A fitted model's guesses for materials that may not exist:

ML-r²SCAN+rVV10 on a learned potential's paths run on CuFeSiS4 in No. 82, silicon diffusion via vacancies, ion charge: 2, path: the easiest finished: migration barrier = 1.32 eV
ML-r²SCAN+rVV10 with HSE06 band edges run on Ta2O5(111) (B-type pentoxide type) covered by Pd(001) finished: n-type SBH = 1.59 eV
ML-DFT (r2SCAN) run on AlN(10-10)/PdGa interface finished: areal energy density of the interface = 2.13 J m-2
ML-r²SCAN+rVV10 run on MgSb2Se4 in No. 62 finished: incompressibility = 31.4 GPa
ML-DFT (r2SCAN) run on amorphous Sb36Ge9Se55 (remark: a learned potential made the glass) finished: total dielectric constant (electronic + ionic) = 23.3
ML-DFT (r2SCAN) run on LaAgAuAl2 in No. 123 finished: ωp = 4.66 eV
ML-r²SCAN with HSE06 band edges run on W2O3(SbO4)2 in No. 62, W_i center, in the growth that favours it most (remark: further charges may be stable) finished: defect formation energy E^f for a mid-gap Fermi level = 0.62 eV
ML-r²SCAN+rVV10 with HSE06 band edges run on YGe(010) on top of ScN(100) (remark: this method failed a lab check) finished: n-type SBH = -0.08 eV
ML-DFT (r2SCAN) run on CuSi13Ag2 in P3, Si and Cu on each other's sites, charge: 0 finished: ΔE for site exchange of a nearby atom pair = 1.17 eV
ML-DFT (r2SCAN) run on Ag23CdCAs7S32 in No. 1 finished: r2SCAN high-frequency relative permittivity = 7.73
ML-DFT (r2SCAN) run on amorphous Si58Y42 oxide (remark: a learned potential made the glass) finished: E_form = -3.29 eV per atom
ML-hybrid DFT (HSE06) run on Sr2Bi2O2Se3 in C2/m, Pb on Bi's site (remark: further charges may be stable) finished: E(0/-1) - E_VBM = 0.02 eV
ML-DFT (r2SCAN) run on Mn5Si(10-10) surface in No. 189 finished: surface energy γ = 1.65 J m-2
ML-hybrid DFT (HSE06) run on Am2ScTa6Ni2Ge in P-1 finished: predicted Eg = 0.00 eV
ML-DFT (r2SCAN) run on Tm3BeN in Pnma, (201) surface finished: E_vac − EF = 3.06 eV
ML-r²SCAN+U run on TaMn2NbI6Br6 in No. 61 finished: incompressibility = 10.5 GPa
ML-hybrid DFT (HSE06) run on AgVO3 in No. 2 finished: ion-clamped dielectric constant = 4.72
ML-DFT (r2SCAN) run on amorphous SiO2/HfO2 stack with an oxide layer whose cations are 75% uranium and 25% aluminum (remark: a learned potential made the glass; this method failed a lab check; the HfO2 is largely crystalline) finished: change in threshold voltage = -0.115 V
ML-DFT (r2SCAN) run on amorphous Ir64P27Zn9 oxide (remark: a learned potential made the glass) finished: total dielectric constant (electronic + ionic) = 11.0
ML-HSE06 on a learned potential's paths run on Sr5(NO4)3F in No. 176, diffusion of interstitial strontium, ion charge: 2, path: the easiest finished: migration barrier = 1.16 eV
ML-r²SCAN with HSE06's shift run on amorphous Al64Si19Co17 oxide (remark: a learned potential made the glass; this method failed a lab check) finished: predicted Tauc gap = 4.50 eV
ML-DFT (r2SCAN) run on BaHI3O9 in P21/c finished: effective mass of holes = 5.3 mₑ
ML-r²SCAN+rVV10 with HSE06 band edges run on P63/mmc C(0001) on P4/nmm PbBrF(001) (remark: this method failed a lab check) finished: n-type SBH = 0.19 eV
ML-DFT (r2SCAN) run on Y6Si6PdPt2 in C2/m finished: ωp = 2.41 eV